SrLa2Pt2 (Cmc21) was studied in ML-r²SCAN, where its lowest plasma frequency equals 1.9 eV.

YPbCu2 (R-3m) was studied in ML-r²SCAN, where its lowest plasma frequency equals 3.7 eV.

Au8Sn2Ga (Immm) was studied in ML-r²SCAN, where its lowest plasma frequency equals 5.0 eV.

FeRhZn (Cmcm) was studied in ML-r²SCAN, where its lowest plasma frequency equals 4.1 eV.

Sr3Ca2CuBi2As2 (P4/mmm) was studied in ML-r²SCAN+rVV10, where its lowest plasma frequency equals 0.6 eV.

Within ML-r²SCAN, PtGeSb (P2/m) is found to have a lowest plasma frequency of 3.0 eV.

Within ML-r²SCAN, Mg2NiGa8 (P-1) is found to have a lowest plasma frequency of 5.2 eV.

Within ML-r²SCAN, Fe2Pd9Cu (P4/mmm) is found to have a lowest plasma frequency of 5.0 eV.